Rough figures, taken from calculations and perturbed at random

formula  system  method  remark  binding energy (positive if they attract) (N_O(+5) + Li_i(+1) → N_O–Li_i(+6)) [eV]
baddeleyite-type HfO2  N_O substitutional defect adjacent to one Li atom in an interstitial position  approximate HSE06  N_O–Li_i(+6) may not be converged; N_O(+5) may not be converged  -0.09